- SeSr2Te (space group R3m): ML-r²SCAN+rVV10 bulk modulus 36.1 GPa
- MgAs3Pd6 (space group P42/mnm): ML-DFT (LDA) bulk modulus 159 GPa
- Cu5Hf6Rh10Ta3 (space group I-4m2): ML-DFT (r2SCAN) bulk modulus 201 GPa
- Fe7In2Ti4 (space group P-3): ML-DFT (r2SCAN) bulk modulus 120 GPa
- ClSnY (space group P-3m1): ML-r²SCAN+rVV10 bulk modulus 34.7 GPa
- MnScO3 (space group Cmcm): ML-r²SCAN+U bulk modulus 186 GPa
- B3Co5Cu10Ni3Sr6 (space group R-3m): ML-DFT (PBEsol) bulk modulus 90 GPa
- AsPd2Sn2 (space group I4/mmm): ML-r²SCAN+rVV10 bulk modulus 102 GPa
- KS32Sc13Ti6 (space group P-1): ML-r²SCAN+rVV10 bulk modulus 33.4 GPa
- AgCaZn3 (space group I4mm): ML-DFT (r2SCAN) bulk modulus 62 GPa
- AlIr2Sc (space group Fm-3m): ML-DFT (r2SCAN) bulk modulus 216 GPa
- Ag2Li4Mo4O21U2 (space group C2): ML-DFT (r2SCAN) bulk modulus 43.7 GPa